Rough figures, taken from calculations and perturbed at random

monoclinic HfO2, complex of an interstitial Cu atom and Ca occupying one Hf site at nearest-neighbour separation by approximate HSE06 => binding energy for E_F pinned at mid-gap 1.23 eV
diamond cubic Si (space group Fd-3m), complex of the H_i defect and the H interstitial at nearest-neighbour separation by approximate HSE06 => binding energy (positive if they attract) (Fermi level at mid-gap) 1.75 eV
wurtzite ZnO, single Cu atom replacing Zn immediately neighbouring a vacancy left by a missing Zn atom by approximate HSE06 => stabilization energy of the pair in Cu_Zn(0) + v_Zn(-1) → Cu_Zn–v_Zn(-1) 0.23 eV
hafnon, HfSiO4, complex of F on the O sublattice and Si occupying one Hf site at nearest-neighbour separation by approximate HSE06 => binding energy in the neutral charge state 2.77 eV
beta-Ga2O3 (space group C2/m), In_Ga-Ti_Ga complex by approximate HSE06 => defect-pair binding energy for In_Ga(0) + Ti_Ga(0) → In_Ga–Ti_Ga(0) 0.18 eV
CuAu-I ordered InGaAs2 (space group P-4m2), zinc replacing a gallium atom paired with a gallium vacancy, an ordered alloy by approximate HSE06 (remark: Zn_Ga–v_Ga(-1) can rearrange into a lower defect; Zn_Ga–v_Ga can rearrange into a lower defect; v_Ga can rearrange into a lower defect) => complex binding energy with E_F at the valence band's top 0.09 eV
4H-SiC (space group P63mc), one Be atom in place of a host Si atom with one Be atom in place of a host Si atom as its nearest neighbour by approximate HSE06 (remark: Be_Si–Be_Si(0) may not be converged; Be_Si–Be_Si can rearrange into a lower defect) => binding energy (positive if they attract) (Be_Si(0) + Be_Si(0) → Be_Si–Be_Si(0)) -0.1 eV
InGaZnO4 (space group P2/m), Hf_In-V_O complex, an ordered alloy by approximate HSE06 => E_B (neutral) -0.47 eV
diamond, As_C-Si_C complex by approximate HSE06 => energy gain upon As_C(+1) + Si_C(0) → As_C–Si_C(+1) -1.75 eV
hexagonal La2O3 (space group P-3m1), 1NN complex of Si at a site normally held by La with one Si atom in place of a host La atom by approximate HSE06 => binding energy for E_F pinned at mid-gap 0.03 eV
theta-Al2O3, Ga_Al-N_O complex by approximate HSE06 => neutral-state association energy 0.43 eV
wurtzite AlN, first-neighbour pair formed by the Be_Al substitutional defect and Li on the Al sublattice by approximate HSE06 => binding energy for Be_Al(-1) + Li_Al(-1) → Be_Al–Li_Al(-2) 0.11 eV